Machine-learning estimates, not calculations

Compound, System, Method, Remark, Result
β-Ga2O3, complex of arsenic at an oxygen site and fluorine on the oxygen site, ML-predicted HSE06, shallow levels aren't counted, thermodynamic +1/0 level above the valence band 2.15 eV
monoclinic HfO2, Cu on the Hf sublattice in the first coordination shell of a single Ca atom replacing Hf, surrogate HSE06, shallow levels aren't counted, thermodynamic -2/-3 level above the valence band 1.76 eV